Surrogate-model predictions

formula; case; method; remark; thermodynamic charge transition level (-1/-2) from the valence band [eV]
monoclinic HfO2; nearest-neighbour pair of an interstitial H atom and Cu substituting for Hf; surrogate HSE06; shallow levels aren't counted; 2.77